Machine-learning estimates, not calculations

* orthorhombic Si2N2O, As on O's site next to interstitial Co: estimated HSE06 (remark: shallow levels aren't counted) 0/-1 level, VBM-referenced 5.65 eV
* wurtzite AlN [P63mc], complex of Sb substituting for Al and Zn on the Al site: ML-HSE06 energy gain upon Sb_Al(0) + Zn_Al(-1) → Sb_Al–Zn_Al(-1) 0.19 eV
* silicon, interstitial Cu in the first coordination shell of one C atom in an interstitial position: ML-estimated HSE06 binding energy for C_i(0) + Cu_i(+1) → C_i–Cu_i(+1) 0.81 eV
* BeO [P63mc], Se hopping via vacancies, wurtzite, on O's site, paired with a vacancy of O, charge 0: ML-estimated HSE06 activation energy for migration 5 eV
* zinc-blende GaP, complex of Ge at a Ga site and a Ga vacancy: surrogate HSE06 energy gain upon Ge_Ga(+1) + v_Ga(0) → Ge_Ga–v_Ga(+1) 0.1 eV
* ZB GaAs, vanadium interstitial next to phosphorus on the gallium site: surrogate HSE06 (remark: shallow levels aren't counted) (1+/0) thermodynamic transition level above the valence band edge 1.15 eV
* YOF [R-3m], vanadium migration by the interstitial mechanism, rhombohedral, charge +2: ML-estimated r²SCAN migration barrier 2.07 eV
* rutile TiO2, interstitial K beside a C atom occupying an O site: ML-predicted HSE06 (remark: shallow levels aren't counted) +7/+5 level relative to the VBM 2.02 eV